Properties predicted by machine learning for materials that may not exist (not calculations)

amorphous 48SiO₂-40.2MgO-8.9Ta₂O₅-2.8Y₂O₃ (mol%) by ML-r2SCAN (remark: a learned potential made the glass) → estimated band gap (tail states included) 4.13 eV
amorphous 25.8Al₂O₃-25.8Sc₂O₃-48.5SiO₂ (mol%) by ML-r2SCAN (remark: a learned potential made the glass) → estimated band gap (tail states included) 4.26 eV
amorphous S68Ta22Al10 oxide by ML-r2SCAN (remark: a learned potential made the glass) → estimated band gap (tail states included) 3.52 eV
amorphous 47.3SiO₂-45.2MgO-7.5La₂O₃ (mol%) by ML-HSE06 (remark: a learned potential made the glass) → estimated band gap (tail states included) 5.53 eV
amorphous Sb₉Si₉Te₆₄Se₁₈ by ML-HSE06 (remark: a learned potential made the glass) → estimated electronic band gap ignoring tail states 1.39 eV
amorphous Ge₀.₉₅Al₀.₀₅O₁.₅₈₇N₀.₂₅₈ by ML-HSE06 (remark: a learned potential made the glass) → estimated band gap (tail states included) 3.83 eV
amorphous La48Si45Sr7 oxynitride with 21% N by ML-HSE06 (remark: a learned potential made the glass) → estimated band gap (tail states included) 4.32 eV
amorphous 79.5SiO₂-20.5Nb₂O₅ (mol%) by ML-r2SCAN (remark: a learned potential made the glass) → estimated band gap (tail states included) 3.74 eV